tetragonal BGa5Ge (space group P4/mmm, #123) by ML-r²SCAN => Poisson ratio 0.358
hexagonal C2Hf4SSn (space group P-6m2, #187) by ML-r²SCAN => Poisson ratio 0.224